Learned estimates of DFT results for real and hypothetical materials.

We ran ML-r2SCAN with HSE06's shift on amorphous arsenic-antimony-tellurium (32 at.% As, 45 at.% Sb and 23 at.% Te) (remark: a learned potential made the glass; this method failed a lab check) and found that its predicted Tauc-plot optical bandgap is 0.38 eV.